monolayer GaTe on Sb(01-12)
functional: ML-r²SCAN+rVV10
unrelaxed work of separation: 0.29 J/m²

rhombohedral strontium calcium lead oxide Sr₉Ca₁₇PbO₂₇ (space group No. 160)
functional: ML-r²SCAN+D4
shear modulus: 68 GPa